# Output of a DFT surrogate for materials that may not exist

With ML-DFT (r2SCAN), we obtain for a pair of Ga_Ti and Ti_Ga antisite defects in Ga₃TiN₄ in #221 (charge: 0) a total energy change on exchanging the positions of two nearby atoms of -0.90 eV.
With ML-r2SCAN+U, we obtain for a pair of Ir_Sn and Sn_Ir antisite defects in Sn₂BiIr₆O₁₉ in #31 (charge: 0) a total energy change on exchanging the positions of two nearby atoms of 0.04 eV.
Calculations on a pair of H_C and C_H antisite defects in MnHC₂O₃ in #14 (charge: 0) with ML-DFT (r2SCAN) yield a total energy change on exchanging the positions of two nearby atoms of 1.25 eV.
With ML-r2SCAN+U, we obtain for Re and Cu on each other's sites in CuReO4 in Pnma (charge: 0) a total energy change on exchanging the positions of two nearby atoms of 5.20 eV.
Calculations on a pair of Co_Te and Te_Co antisite defects in CoTe in #194 (charge: 0) with ML-DFT (r2SCAN) yield a total energy change on exchanging the positions of two nearby atoms of 4.74 eV.
Calculations on Ti and V on each other's sites in TiV2O4 in Fd-3m (charge: 0) with ML-r2SCAN+U yield a total energy change on exchanging the positions of two nearby atoms of 0.89 eV.
With ML-DFT (r2SCAN), we obtain for a pair of Fe_Ti and Ti_Fe antisite defects in TiFeSb in #62 (charge: 0) a total energy change on exchanging the positions of two nearby atoms of 1.41 eV.
Calculations on a pair of Al_Ba and Ba_Al antisite defects in BaAl₄ in #139 (charge: 0) with ML-DFT (r2SCAN) yield a total energy change on exchanging the positions of two nearby atoms of 4.19 eV.